Surrogate-model predictions

surrogate HSE06 run on monoclinic HfO2, complex formed by vanadium at an interstitial site and a silicon-for-hafnium substitution finished: binding energy (positive if they attract) (Si_Hf(0) + vanadium_i(+3) → Si_Hf–vanadium_i(+3)) = 1.49 eV